Neural-network predictions for known or invented materials (not calculations).

Q: What does ML-r2SCAN give for CoDy3Ge3 (C2/m, no. 12)?
A: The compression modulus is 91 GPa.

Task: estimate the ML-HSE06 result for Cr4GaCoS8 (F-43m, no. 216).
Answer: predicted E_g 1.19 eV